compound & symmetry & method & elastic constant (C11) [GPa] \\
\hline
Cu5AlP & P4/mmm, #123 & ML-DFT (r2SCAN) & 218 \\